# Predictions of a model fitted to DFT for known or invented materials (not calculations)

formula; symmetry; theory; shear modulus [GPa]
CoPtGa2Te6; C2/m; ML-r2SCAN+rVV10; 19.5
CdGaAlSiAs4; P-421m; ML-DFT (r2SCAN); 39.7
orthorhombic Mn8Co2C; Pmmm; ML-DFT (r2SCAN); 72
AmNb3Ge2N2O10; P-1; ML-r2SCAN+rVV10; 72